Estimates, from a fitted model

# ML-estimated energy gap [eV]; ML-estimated characteristic Debye temperature [K]; ML-estimated bulk modulus K [GPa]; ML-estimated electronic permittivity
Rb$_{2}$NaYbCl$_{6}$ = 3.85 197 22 2.50
BaLi$_{2}$SiSe$_{4}$ = 3.21 232 38 4.93
CrI$_{3}$Cl$_{3}$F$_{9}$ = 2.38 176 15 3.10
Na$_{4}$TlZn$_{2}$BS$_{6}$ = 2.86 229 27 4.35
CdI$_{1.8}$Br$_{0.2}$ = 3.38 125 18 4.75
AgCoS$_{4}$Sc = 0.85 288 80 9.4
Sr$_{8}$Mn$_{3}$Sb$_{4}$Se$_{3}$O$_{30}$ = 2.87 370 90 3.25
Nd$_{0.95}$Dy$_{0.05}$CoO$_{3}$ = 0.96 475 180 6.2
Cu$_{1.84}$Ir$_{0.16}$O = 2.14 194 120 7.3
Re0.15W0.85O3 = 2.30 365 110 5.7
CuFe0.96Mn0.04O2 = 1.29 422 150 8.1
Li$_{0.5}$Ge$_{0.8}$Sn$_{0.2}$Pb$_{1.75}$S$_{4}$ = 1.95 201 33 7.5
TbZnBi$_{0.5}$B$_{4.5}$O$_{10}$ = 4.42 570 160 3.37
trigonal RbBiP$_{1.96}$Ba$_{0.04}$Se$_{6}$ (P$\bar{3}$1c, no. 163) = 1.63 153 21 7.3
Ti$_{0.8}$TlV$_{0.2}$S$_{2}$ = 0.85 193 39 10.1
Dy$_{4}$Se$_{3}$I$_{4}$ = 1.78 150 25 5.5
Cs2Se = 3.26 114 14 3.83
Nd$_{2}$MnNiO$_{6}$ = 1.47 426 170 5.5
CaIn$_{2}$Se$_{4}$ = 2.16 200 37 6.4
LaAsS$_{3}$ = 2.20 254 47 7.1
MnFe(BiO$_{3}$)$_{2}$ = 1.62 308 100 6.7
SiC0.9Sn0.1 = 2.19 922 190 7.1
ScMg0.06Cu0.94Ca0.01O2 = 3.91 459 150 4.87
BGaAs$_{2}$ = 1.71 444 100 10.1